| crystal | space group | functional | remark | result |
|---|---|---|---|---|
| glassy C80H12Si8 (2.399 g/cm3) | - | ML-r²SCAN+rVV10 | a learned potential made the glass | formation energy 0.5 eV/atom |
| lutetium on top of 6H-SiC(0001) | - | ML-r2SCAN meta-GGA | - | interface energy 0.4 J/m² |
| La2Ni4AgCu3 | P-4m2 | ML-r2SCAN meta-GGA | - | plasma frequency 3.3 eV |
| TiSn7 | Im-3m | ML-r2SCAN meta-GGA | - | mean linear thermal expansion at 300 K 16 ppm/K |